Machine-learning estimates, not calculations

Crystal, Symmetry, System, Method, Remark, Result
wurtzite ZnO, -, "As_i, q = -1", surrogate r2SCAN, -, migration barrier 1.01 eV
La2O3, P-3m1, "vanadium migration by the interstitial mechanism, hexagonal, charge +1", surrogate hybrid DFT (HSE06), -, migration barrier 1.27 eV
α-Al2O3, R-3c, Cu at a site normally held by Al paired with a vacancy left by a missing Al atom at nearest-neighbour distance, ML-estimated HSE06, shallow levels aren't counted, E(-3/-4) − E_VBM 2.72 eV
Si2N2O, Cmc21, interstitial iron beside arsenic on the nitrogen site, ML-HSE06, -, binding energy in the neutral charge state 0.62 eV